Estimates for ideal, clean interfaces

Q: What does ML-predicted r2SCAN+rVV10 give for CoSn(20-21) on CoSi2(110)?
A: The work of separation is 2.8 J/m².

Task: estimate the ML-predicted r2SCAN+rVV10 result for TaNi3(010) on OsAl2(110) (remark: this method failed a lab check: work of separation).
Answer: work of separation 4.4 J/m²

Task: estimate the ML-predicted r2SCAN+rVV10 result for P6/mmm NdGa2(10-11) on Im-3m Na(111).
Answer: work of separation 1.1 J/m²

Q: What does ML-predicted r2SCAN+rVV10 give for FePd(101) on Ti2GaC(0001)?
A: The work of separation is 4.6 J/m².

Q: What does ML-predicted r2SCAN+rVV10 give for Re(0001) on Pt(110)?
A: The work of separation is 4.6 J/m².

Q: What does ML-predicted r2SCAN+rVV10 give for I4/mcm Ni2B(110) on P-3m1 CaMg2Bi2(0001) (remark: this method failed a lab check: work of separation)?
A: The work of separation is 2.6 J/m².

Task: estimate the ML-predicted r2SCAN+rVV10 result for hexagonal NbN(10-10) on Te4O9(0001) (remark: this method failed a lab check: work of separation).
Answer: work of separation 0.4 J/m²

Task: estimate the ML-predicted r2SCAN+rVV10 result for P-62m TaN(11-20) on Im-3m Nb(100).
Answer: work of separation 3.9 J/m²

Task: estimate the ML-predicted r2SCAN+rVV10 result for Y3Ge5(001) on SnF4(001) (remark: this method failed a lab check: work of separation).
Answer: work of separation 1.1 J/m²

Task: estimate the ML-predicted r2SCAN+rVV10 result for Ti3Al(0001) on VN(100).
Answer: work of separation 3.5 J/m²

Q: What does ML-predicted r2SCAN+rVV10 give for Ag3Sn(001) on NbP(101)?
A: The work of separation is 2 J/m².

Q: What does ML-predicted r2SCAN+rVV10 give for Sc3InN(100) on CaMg2Sb2(10-11) (remark: this method failed a lab check: work of separation)?
A: The work of separation is 1.3 J/m².

Task: estimate the ML-predicted r2SCAN+rVV10 result for P4/mbm Nb3B2(110) on Pbam Y4C5(010).
Answer: work of separation 4 J/m²

Task: estimate the ML-predicted r2SCAN+rVV10 result for Pmmn Ag3Sn(001) on I41md NbAs(001).
Answer: work of separation 2.9 J/m²

Q: What does ML-predicted r2SCAN+rVV10 give for Ba2ZnBi2(110) on Ga2Te5(100)?
A: The work of separation is 0.8 J/m².

Task: estimate the ML-predicted r2SCAN+rVV10 result for TaB2(10-11) on VTc(111).
Answer: work of separation 3.9 J/m²